Estimates, from a fitted model

# ML-estimated microhardness [GPa]; ML-estimated Debye temperature [K]
HoAl12 3.16, 430